These calculated values have been blurred a little, so none is exact

With approximate HSE, we obtain for a vacancy–Cl defect pair (V<sub>Al</sub>–Cl<sub>O</sub>) in sapphire (Al<sub>2</sub>O<sub>3</sub>) (remark: Cl_O–v_Al can rearrange into a lower defect; the host may rearrange around Cl_O(-1); v_Al can rearrange into a lower defect) an E<sub>bind</sub> for E<sub>F</sub> at the CBM (positive = bound) of 1.79 eV.

With approximate HSE, we obtain for a Sc–Be defect pair (Sc<sub>Si</sub>–Be<sub>Si</sub>) in 4H-SiC (remark: Be_Si–Sc_Si can rearrange into a lower defect) a (2-/-) level relative to the valence band maximum of 1.37 eV.

Calculations on a Mg–Ga defect pair (Mg<sub>Hf</sub>–Ga<sub>Hf</sub>) in ordered Hf<sub>0.5</sub>Zr<sub>0.5</sub>O<sub>2</sub> [Pc, no. 7] (an ordered alloy) with approximate HSE (remark: the host may rearrange around Ga_Hf–Mg_Hf(+2); the host may rearrange around Ga_Hf(+1); the host may rearrange around Mg_Hf(+1); a lower state of Mg_Hf(+1) may be missing) yield an E<sub>bind</sub> for Fermi level at the host's own trapped hole's level (positive = bound) of 0.92 eV.

Calculations on N on O's site next to Ta on Hf's site in HfO2 [Pca21] with approximate HSE yield an E<sub>bind</sub> for (N<sub>O</sub>–Ta<sub>Hf</sub>)<sup>+</sup> formed from N<sub>O</sub><sup>0</sup> + Ta<sub>Hf</sub><sup>+</sup> (positive = bound) of -0.43 eV.